Calculated results with some random noise added

[approximate hybrid DFT (HSE06)] monoclinic ordered Hf0.5Zr0.5O2 (space group Pc), Ta_Hf–Si_Hf complex, an ordered alloy: (+2/+1) level's depth below the conduction band minimum = 4.9 eV